tetragonal Pt₃Ge (I4/mmm, No. 139) by ML-DFT (r2SCAN) → Im(ε) at 633 nm 33.8
orthorhombic GaInSe₃ (Pba2, No. 32) by ML-r2SCAN+rVV10 → predicted ∂E_g/∂(ln V) -0.55 eV
monoclinic Al₈MoCd₃Hg₈S₄ (Cm, No. 8) by ML-DFT (r2SCAN) → magnetization 0.009 T
orthorhombic IrFeSc (Imma, No. 74) by ML-DFT (r2SCAN) → maximum plasma frequency 4.39 eV